Estimates, from a fitted model

For each compound: ML-estimated band gap [eV]; ML-estimated room-temperature thermal conductivity [W/mK]; ML-estimated temperature of fusion [kelvin]; ML-estimated Young modulus [gigapascals]
Cd4HgS5 = 1.8, 2.47, 1500, 47
Cu0.01Bi2Te2.91Se0.09 = 0.21, 1.15, 840, 47
CsSc(SO3)2 = 5.5, 1.80, 1100, 48
HgTe0.9Se0.1I = 1.7, 0.329, 650, 24
Na3InN2 = 1.3, 4.61, 1000, 80
Ba0.02Ca1.98PCl = 2.5, 2.71, 1700, 65
K5Rb3MnS5 = 2.6, 1.16, 1100, 26
Be2Co3As7P3 = 0.35, 7.8, 1200, 220